# Output of a DFT surrogate for real and hypothetical materials (not calculations)

With ML-r²SCAN, we obtain for tetragonal CaPt2SnSi (P4/nmm, no. 129) an E_coh of 5.22 eV atom⁻¹.
With ML-r²SCAN, we obtain for AcSc3Pb3C3Br6 (P63mc) an E_coh of 4.67 eV atom⁻¹.
Calculations on hexagonal HfMg5Sc3NiSn (P6_3/m, no. 176) with ML-r²SCAN yield an E_coh of 3.34 eV atom⁻¹.
With ML-r²SCAN, we obtain for orthorhombic CaLaCuN2 (Pnma, no. 62) an E_coh of 4.84 eV atom⁻¹.
Calculations on monoclinic Bi2PdAuO6 (P2_1/c, no. 14) with ML-r²SCAN yield an E_coh of 3.66 eV atom⁻¹.
With ML-r²SCAN, we obtain for V6Pd5Cu (Immm) an E_coh of 4.56 eV atom⁻¹.
With ML-r²SCAN, we obtain for orthorhombic YIrH4 (Cmcm, no. 63) an E_coh of 4.03 eV atom⁻¹.
Calculations on rhombohedral Ca2Ti3O8 (R-3m, no. 166) with ML-r2SCAN+rVV10 yield an E_coh of 6.65 eV atom⁻¹.
With ML-r²SCAN, we obtain for Ti3CoCuIr (P-31m) an E_coh of 5.47 eV atom⁻¹.
Calculations on tetragonal Ac5CuS8 (I-4, no. 82) with ML-r²SCAN yield an E_coh of 5.57 eV atom⁻¹.
With ML-r²SCAN, we obtain for rhombohedral Cr3Mo2N6 (R-3m, no. 166) an E_coh of 5.19 eV atom⁻¹.
With ML-r²SCAN, we obtain for YSc4B5C3 (P-62m) an E_coh of 6.41 eV atom⁻¹.
With ML-r²SCAN, we obtain for hexagonal Zr2Os (P6_3mc, no. 186) an E_coh of 6.90 eV atom⁻¹.
With ML-r2SCAN+rVV10, we obtain for C32H24Nb2O2 (P-1) an E_coh of 5.45 eV atom⁻¹.
Calculations on Y2MgV2Si2Ni6 (Cmmm) with ML-r²SCAN yield an E_coh of 4.83 eV atom⁻¹.
With ML-r²SCAN, we obtain for tetragonal MgPd2Pt9 (P4/mmm, no. 123) an E_coh of 5.33 eV atom⁻¹.
Calculations on rhombohedral Li2LaClO6 (R-3, no. 148) with ML-r²SCAN yield an E_coh of 4.17 eV atom⁻¹.
Calculations on trigonal ordered Sr0.5Ca0.5Sn2 (P-3m1, no. 164) with ML-r²SCAN yield an E_coh of 3.36 eV atom⁻¹.
Calculations on triclinic ordered ZnAl2GeAs1.2P2.8 (P1, no. 1) with ML-r²SCAN yield an E_coh of 3.68 eV atom⁻¹.
With ML-r²SCAN, we obtain for monoclinic Y2Sn3N4 (P2_1/c, no. 14) an E_coh of 4.88 eV atom⁻¹.
With ML-r2SCAN+rVV10, we obtain for orthorhombic KPoF5 (Pnma, no. 62) an E_coh of 3.69 eV atom⁻¹.
With ML-r²SCAN, we obtain for triclinic Ta7PO20 (P1, no. 1) an E_coh of 7.17 eV atom⁻¹.
Calculations on orthorhombic Ag2Br2F (Pnma, no. 62) with ML-r²SCAN yield an E_coh of 2.53 eV atom⁻¹.
Calculations on AgCeCoS3 (I-4m2) with ML-r2SCAN+rVV10 yield an E_coh of 4.76 eV atom⁻¹.
Calculations on cubic AcHO (F-43m, no. 216) with ML-r²SCAN yield an E_coh of 5.25 eV atom⁻¹.
Calculations on Y6Hf3Te12Rh (Cm) with ML-r²SCAN yield an E_coh of 4.83 eV atom⁻¹.
Calculations on rhombohedral NiAgIn6 (R-3, no. 148) with ML-r2SCAN+rVV10 yield an E_coh of 2.98 eV atom⁻¹.
Calculations on monoclinic strontium phosphinate (C2/c, no. 15) with ML-r2SCAN+rVV10 yield an E_coh of 4.40 eV atom⁻¹.
Calculations on monoclinic TaIn2Co2Si4 (C2/m, no. 12) with ML-r²SCAN yield an E_coh of 4.70 eV atom⁻¹.
With ML-r²SCAN, we obtain for Ti12ZnGa3 (P4/mmm) an E_coh of 4.43 eV atom⁻¹.
With ML-r²SCAN, we obtain for triclinic Ge2Ga (P-1, no. 2) an E_coh of 3.51 eV atom⁻¹.
With ML-r²SCAN, we obtain for tetragonal Sc3Pt2Zn2 (I4mm, no. 107) an E_coh of 4.65 eV atom⁻¹.